Approximate values from a learned model.

AlCuMn₂ (space group P4/mmm, No. 123)
functional: ML-r2SCAN
ρ(300 K): 23.1 μΩ-cm

W(110)/monolayer MoSe₂
functional: ML-r²SCAN+rVV10
unrelaxed W_sep: 1.52 J/m²

Hf₁₉Ge₅(110) slab (space group P2/m, No. 10)
functional: ML-r2SCAN
E_vac − EF: 3.68 eV

SnHfZnBa₂O₃ (space group P4/nmm, No. 129)
functional: ML-r2SCAN
G: 41.7 GPa

Cs2TlCrF6 (space group Fm-3m)
functional: ML-r²SCAN+U
remark: without LO-TO splitting
highest phonon wavenumber at q = 0 (without LO–TO splitting): 537 cm⁻¹

Hf₃GaTe₃ (space group P2₁/m, No. 11)
functional: ML-r2SCAN
compression modulus: 57 GPa

Ra₆K₂Si₄O₁₅ (space group P2/c, No. 13), Oᵢ
functional: ML-r²SCAN with HSE06 band edges
remark: further charges may be stable
trap level Et − Ev (+/0): 0.68 eV

GeGaTeS (space group Cc, No. 9), V_Ge
functional: ML-HSE06
remark: further charges may be stable
trap level Et − Ev (0/−): 0.46 eV